Predictions of a model fitted to DFT (not calculations)

MgPtB (Fddd) by ML-r²SCAN -> universal anisotropy factor A_U 2.29